Machine-learning estimates, not calculations

ML-estimated r2SCAN+rVV10 run on Pm-3m FeCo(110) on I-42m Ag2BaGeS4(110) (remark: this method failed a lab check: work of separation) finished: separation work = 1.7 J/m2
ML-estimated r2SCAN+rVV10 run on TaNi₃(100) [Pmmn] on V(100) [Im-3m] finished: separation work = 4.4 J/m2
ML-estimated r2SCAN+rVV10 run on Hf₃Si₂(100) [P4/mbm] on SiO₂(110) [I-42d] (remark: this method failed a lab check: work of separation) finished: separation work = 2.9 J/m2
ML-estimated r2SCAN+rVV10 run on CdS(100) [F-43m] on InGaAs₂(100) [P-4m2] [zincblende (110)] finished: separation work = 1 J/m2
ML-estimated r2SCAN+rVV10 run on Cmc21 Sr2Nb2O7(010) on P63/m Si3N4(10-10) finished: separation work = 1.8 J/m2
ML-estimated r2SCAN+rVV10 run on R-3m GaGeTe(0001) on I-42m Ag2BaGeS4(001) finished: separation work = 0.3 J/m2
ML-estimated r2SCAN+rVV10 run on VB₂(10-12) [P6/mmm] on SnSe(111) [Cmcm] (remark: this method failed a lab check: work of separation) finished: separation work = 2.4 J/m2
ML-estimated r2SCAN+rVV10 run on LiAlSi(100) [F-43m] on Ga₂O₃(100) [C2/m] finished: separation work = 1.1 J/m2
ML-estimated r2SCAN+rVV10 run on PaAs(100) [Fm-3m] on IrO₂(100) [P4₂/mnm] finished: separation work = 4.4 J/m2
ML-estimated r2SCAN+rVV10 run on P-6m2 TaN(10-10) on R-3 Y6WO12(11-20) (remark: this method failed a lab check: work of separation) finished: separation work = 1 J/m2
ML-estimated r2SCAN+rVV10 run on R-3m KErS2(0001) on R-3m CdCl2(0001) finished: separation work = 0.3 J/m2
ML-estimated r2SCAN+rVV10 run on TiRe(111) [Pm-3m] on YNbO₄(010) [C2/c] (remark: this method failed a lab check: work of separation) finished: separation work = 1.6 J/m2
ML-estimated r2SCAN+rVV10 run on R-3c InF3(01-12) on Pnma SnSe(100) finished: separation work = 0.3 J/m2
ML-estimated r2SCAN+rVV10 run on IrO₂(110) [P4₂/mnm] on YPt₃(100) [Pm-3m] finished: separation work = 3.5 J/m2
ML-estimated r2SCAN+rVV10 run on ScAl₃(110) [Pm-3m] on Ru(10-11) [P6₃/mmc] finished: separation work = 4.4 J/m2
ML-estimated r2SCAN+rVV10 run on V₈N(100) [P4₂/mnm] on ZrH₂(101) [I4/mmm] finished: separation work = 3.6 J/m2
ML-estimated r2SCAN+rVV10 run on YCuO₂(11-20) [P6₃/mmc] on GeO₂(110) [P4₂/mnm] finished: separation work = 1.2 J/m2
ML-estimated r2SCAN+rVV10 run on PtO₂(010) [Pnnm] on Hf₂N₂S(0001) [P-3m1] finished: separation work = 2.3 J/m2
ML-estimated r2SCAN+rVV10 run on YSi₂(10-11) [P6/mmm] on NbP(103) [I4₁md] finished: separation work = 1.8 J/m2
ML-estimated r2SCAN+rVV10 run on Cmcm HfGe2(001) on R-3m RbLuSe2(10-14) (remark: this method failed a lab check: work of separation) finished: separation work = 0.6 J/m2
ML-estimated r2SCAN+rVV10 run on NbN(100) [Fm-3m] on RbHoS₂(11-20) [R-3m] (remark: this method failed a lab check: work of separation) finished: separation work = 0.8 J/m2
ML-estimated r2SCAN+rVV10 run on I-42d SiO2(100) on Aea2 Si2CN4(100) finished: separation work = 1.9 J/m2
ML-estimated r2SCAN+rVV10 run on Ni₃Sn₄(20-1) [C2/m] on Nb₆C₅(110) [C2/m] finished: separation work = 2.9 J/m2
ML-estimated r2SCAN+rVV10 run on RuAl₂(001) [Fddd] on Ge₂As₂Te₅(0001) [P-3m1] finished: separation work = 1.3 J/m2
ML-estimated r2SCAN+rVV10 run on Mo₃Si(110) [Pm-3n] on Hf₅Ge₃(10-10) [P6₃/mcm] finished: separation work = 4.7 J/m2
ML-estimated r2SCAN+rVV10 run on Ba₂PbO₄(112) [I4/mmm] on AlSb(110) [F-43m] finished: separation work = 2.1 J/m2
ML-estimated r2SCAN+rVV10 run on K(110) on TiSi₂(001) (C54 type) (remark: this method has passed no lab check, and failed one on pairs that react) finished: ideal work of separation (W_sep) = 0.8 J/m2
ML-estimated r2SCAN+rVV10 run on YP(100) [Fm-3m] on TaMoN(001) [P4/nmm] finished: separation work = 1.2 J/m2
ML-estimated r2SCAN+rVV10 run on I41/amd WB(001) on C2/m Pt3Si(10-1) finished: separation work = 3.5 J/m2
ML-estimated r2SCAN+rVV10 run on Pnma Ca2SiO4(010) on Cmc21 Ge2ON2(100) finished: separation work = 2.8 J/m2
ML-estimated r2SCAN+rVV10 run on Cr₃Si(111) [Pm-3n] on YScO₃(110) [Pnma] (remark: this method failed a lab check: work of separation) finished: separation work = 1.9 J/m2
ML-estimated r2SCAN+rVV10 run on Os(0001) [P6₃/mmc] on InGaAs₂(100) [P-4m2] [zincblende (110)] (remark: this method failed a lab check: work of separation) finished: separation work = 2.7 J/m2